Calculated results with some random noise added

At the approximate HSE06 hybrid DFT level, a carbon-on-oxygen substitution next to a gallium-on-aluminum substitution in α-aluminum(III) oxide (R-3c) shows a (0/2+) transition level above the valence band of 2.66 eV. According to approximate HSE06 hybrid DFT, a phosphorus-on-carbon substitution next to a vanadium-on-silicon substitution in 4H-carborundum has a (0/+) donor level above the valence band of 1.58 eV.